Machine-learning estimates, not calculations

ML-estimated r2SCAN+rVV10 predicts that hexagonal LaGa2(10-12) covered by cubic NiMnSb(110) has a work of interfacial separation of 2.01 J m⁻². ML-estimated r2SCAN+rVV10 gives HfO2(100) (Pca21) covered by tetragonal MnIr(112) (remark: this method failed a lab check: work of separation) a work of interfacial separation of 1.79 J m⁻².